| Formula | Space group | Functional | Estimated VBM–CBM gap [eV] |
|---|---|---|---|
| ZrTe2O8 | P2, No. 3 | ML-GW (G₀W₀@r2SCAN) | 4.45 |
| CaSnN2 | P63/mmc, No. 194 | ML-HSE06 | 2.72 |
| LaO2 | C2/m | ML-HSE06 | 5.20 |
| V8B2Pb3I7O21 | Fd-3m | ML-HSE06 | 1.88 |
| BSe2O4F3 | Pc, No. 7 | ML-HSE06+D3 | 5.70 |
| VC53 | F-43m, No. 216 | ML-HSE06 | 2.27 |
| AlSnF7 | Pca21, No. 29 | ML-GW (G₀W₀@r2SCAN) | 8.88 |
| ZrSc2Cl6 | P-1 | ML-HSE06 | 1.12 |
| SrNi6O11 | I-4m2 | ML-HSE06 | 0.25 |
| RbGeNH4F14 | I-4, No. 82 | ML-evGW0 | 10.72 |
| KNa2TlF8 | P2/m, No. 10 | ML-HSE06 | 4.04 |
| Ti2SiN4 | Fd-3m | ML-HSE06 | 0.16 |
| Ta3V2Ni2Te3Se8 | P1, No. 1 | ML-HSE06 | 0.06 |
| AgBiP2S6 | P-1, No. 2 | ML-HSE06 | 1.97 |
| Ba8NaLi7As8 | P63/mmc, No. 194 | ML-HSE06 | 1.36 |
| La2Cu6Hg3Sb2S12 | P21 | ML-HSE06 | 1.66 |